Task: estimate the ML-r2SCAN+rVV10 with HSE06 band edges result for rhombohedral TlSbTe<sub>2</sub>(01-12) covered by hexagonal Mg(0001), fit 2 (remark: this method failed a lab check).
Answer: electron Schottky barrier -0.1 eV

Q: What does ML-HSE06 give for Na<sub>2</sub>PaNpO<sub>6</sub> (Fm-3m)?
A: The predicted bandgap energy is 2.9 eV.

Q: What does ML-r2SCAN+rVV10 give for the (01-11) surface of Li2YBiTe (P-3m1)?
A: The γ<sub>surf</sub> is 0.5 J/m2.

Q: What does ML-r2SCAN with HSE06's shift give for amorphous As44Te38Se18 (remark: a learned potential made the glass; this method failed a lab check)?
A: The predicted Tauc gap is 0.9 eV.

Task: estimate the ML-r2SCAN+rVV10 with HSE06 band edges result for TiAl(101) in contact with KTaO<sub>3</sub>(110) (cubic perovskite type).
Answer: electron Schottky barrier -0.5 eV

Task: estimate the ML-r2SCAN+rVV10 result for ML HfS<sub>2</sub> supported on Hf(0001).
Answer: energy per unit area to separate the interface into unrelaxed slabs 2.7 J/m2

Task: estimate the ML-HSE06 result for Li<sub>2</sub>AgFeCl<sub>6</sub> (Fm-3m).
Answer: predicted bandgap energy 2.2 eV

Task: estimate the ML-r2SCAN+U result for SrCuCrF7 (P2/c).
Answer: m<sub>e</sub>* 20 m_e